compound & symmetry & method & transverse sound speed [km/s] \\
\hline
Sc6P2SeS3 & C2/m & ML-DFT-r2SCAN & 4.15 \\
GePtIn2 & P4/mmm & ML-DFT-r2SCAN & 1.59 \\
Y3NbSe4 & Cmmm & ML-DFT-r2SCAN & 2.65 \\
CaInIrBi & F-43m & ML-DFT-r2SCAN & 1.48 \\
clinobarylite (BaBe2Si2O7) & - & ML-DFT-r2SCAN & 4.15 \\
Ba3In6FeSe8S7 & Cm & ML-r2SCAN+rVV10 & 1.74 \\
sodium perchlorate & Pnma & ML-DFT-r2SCAN & 2.25 \\
Ba2PtIrF2 & P3m1 & ML-DFT-r2SCAN & 1.81 \\
DyAuGa & Amm2 & ML-DFT-r2SCAN & 2.08 \\
LaAuO2 & R-3m & ML-DFT-r2SCAN & 1.65 \\
CrNi2Pd6 & C2/m & ML-DFT-r2SCAN & 2.47 \\
ScAsO3 & R3m & ML-DFT-r2SCAN & 2.99 \\
Ba3Rh4V4 & Immm & ML-DFT-r2SCAN & 1.72 \\
Se4SnS8 & R-3m & ML-DFT-r2SCAN & 2.13 \\
TiGe3O8 & C2/m & ML-DFT-r2SCAN & 5.00 \\
EuRhAl4Ge2 & P4/mmm & ML-DFT-r2SCAN & 2.97 \\
Li4MgZn4Fe2Se13 & P1 & ML-DFT-r2SCAN & 1.84 \\
ScInIrO6 & P321 & ML-DFT-r2SCAN & 3.18 \\
Mg2RuIr & I4/mmm & ML-DFT-r2SCAN & 2.69 \\
C10H10Cl6N2O2U & P-1 & ML-r2SCAN+rVV10 & 1.47 \\
SrZnBi2 & I4/mmm & ML-r2SCAN+rVV10 & 1.70 \\
SrCa8Eu3Mn4F32 & P-1 & ML-r2SCAN+U & 2.77 \\
Mg3Pt6HgGa2 & P3 & ML-DFT-r2SCAN & 1.86 \\
Ba2Hf6O13 & C2/m & ML-r2SCAN+U & 2.73 \\
lithium niobate & P213 & ML-DFT-r2SCAN & 3.35 \\
In2MgIr2 & Immm & ML-DFT-r2SCAN & 2.16 \\
barium hexafluoroantimonate & P-1 & ML-r2SCAN+rVV10 & 1.90 \\
V2IrC & P63/mmc & ML-DFT-r2SCAN & 3.73 \\
CoSbON2 & C2221 & ML-DFT-r2SCAN & 3.17 \\
Nb2GaCo5RuPt3 & P3m1 & ML-DFT-r2SCAN & 2.75 \\
Nb3V2W3 & Immm & ML-DFT-r2SCAN & 2.53 \\
Y3TbS4 & Cmmm & ML-DFT-r2SCAN & 3.01 \\